ML-r2SCAN meta-GGA gives a-Hf0.51Ba0.25Nb0.24Ox (remark: a learned potential made the glass) a static dielectric constant of 16.9.
ML-r2SCAN meta-GGA predicts that a-Al0.64B0.2Si0.16Ox (remark: a learned potential made the glass) has a static dielectric constant of 6.61.
ML-r2SCAN meta-GGA gives a-Ge–Si–Te–Se (11 at.% Ge, 6 at.% Si, 20 at.% Te and 63 at.% Se) (remark: a learned potential made the glass) a static dielectric constant of 11.4.
ML-r2SCAN meta-GGA gives a-Hf0.61P0.39Ox (remark: a learned potential made the glass) a static dielectric constant of 10.5.
ML-r2SCAN meta-GGA predicts that a-Si0.62Al0.25La0.13Ox (remark: a learned potential made the glass) has a static dielectric constant of 6.92.
ML-r2SCAN meta-GGA predicts that amorphous silicon aluminum oxynitride (Si0.69Al0.31O0.568N0.852) (remark: a learned potential made the glass) has a static dielectric constant of 8.0.
ML-r2SCAN meta-GGA predicts that amorphous N54Ga46 oxide (remark: a learned potential made the glass) has a static dielectric constant of 7.8.
ML-r2SCAN meta-GGA predicts that amorphous Sb50S25Te25 (remark: a learned potential made the glass) has a static dielectric constant of 36.8.